| Compound | Space group | System | Theory | Remark | Result |
|---|---|---|---|---|---|
| (001) Hf<sub>4</sub>Ag<sub>8</sub>S<sub>9</sub>O<sub>3</sub> surface | P-1 | from the bulk band edges | ML-DFT-r2SCAN | - | E<sub>vac</sub> − E<sub>VBM</sub> 5.50 eV |
| BaSrLuBiO6 | P21 | (100) surface, from the bulk band edges | ML-DFT-HSE06 | - | E<sub>vac</sub> − E<sub>VBM</sub> 6.78 eV |
| amorphous Ge<sub>23</sub>Sb<sub>18</sub>Te<sub>52</sub>Se<sub>7</sub> | - | - | ML-r2SCAN+rVV10 | a learned potential made the glass | modulus of elasticity 22.2 GPa |
| AlTaO<sub>4</sub> (aluminum orthotantalate) | I4<sub>1</sub>/a | - | ML-DFT-r2SCAN | - | estimated VBM–CBM gap 4.12 eV |
| AgHgGaS<sub>3</sub> | Cm | - | ML-r2SCAN+rVV10 | - | estimated VBM–CBM gap 0.44 eV |
| amorphous Ta<sub>0.5</sub>La<sub>0.26</sub>Si<sub>0.24</sub>O<sub>1.06</sub>N<sub>0.707</sub> | - | - | ML-DFT-r2SCAN | a learned potential made the glass | ΔE<sub>f</sub> -2.35 eV/atom |
| AgMgInSe<sub>3</sub> | Cm | - | ML-DFT-r2SCAN | - | isotropic average of the lattice thermal conductivity tensor at 300 K without isotopic disorder (phonon Boltzmann equation, r2SCAN meta-GGA) 1.29 W/m-K |
| (131) KNaB<sub>5</sub>Se<sub>2</sub>N<sub>3</sub>O<sub>10</sub> surface | P-1 | - | ML-DFT-r2SCAN | - | E<sub>vac</sub> − E<sub>VBM</sub> 6.15 eV |